| Formula | Theory | Remark | Valence offset (film less substrate) [eV] |
|---|---|---|---|
| Ho₂O₂Se(01-11)/LaGaO₃(100) | ML-r2SCAN+rVV10 with HSE06 band edges | 4f levels left out | 2.64 |